At the ML-r2SCAN+rVV10 level, Cs<sub>3</sub>SnRh<sub>2</sub> (Ibam) shows a best-axis ρλ of 25.8 ×10⁻¹⁶ Ω m².
According to ML-r²SCAN, BaLa<sub>2</sub>Ag<sub>2</sub>In<sub>2</sub> (R-3m) has a best-axis ρλ of 29.7 ×10⁻¹⁶ Ω m².
At the ML-r2SCAN+rVV10 level, Ba<sub>4</sub>MnSb<sub>3</sub>AsP<sub>4</sub> (P-4m2) shows a best-axis ρλ of 24.5 ×10⁻¹⁶ Ω m².
According to ML-r²SCAN, SrVRuGe2 (I-4m2) has a best-axis ρλ of 19.9 ×10⁻¹⁶ Ω m².
At the ML-r²SCAN level, Y2MgBa3Zn4 (P-4m2) shows a best-axis ρλ of 18.8 ×10⁻¹⁶ Ω m².
According to ML-r²SCAN, Hf<sub>4</sub>Co<sub>3</sub>Ni (I2<sub>1</sub>2<sub>1</sub>2<sub>1</sub>) has a best-axis ρλ of 16.9 ×10⁻¹⁶ Ω m².
According to ML-r²SCAN, V<sub>4</sub>FeS<sub>4</sub>O<sub>4</sub> (P6<sub>3</sub>/mmc) has a best-axis ρλ of 43.7 ×10⁻¹⁶ Ω m².
At the ML-r²SCAN level, Zr<sub>2</sub>W<sub>3</sub>Fe<sub>4</sub> (C2/m) shows a best-axis ρλ of 15.5 ×10⁻¹⁶ Ω m².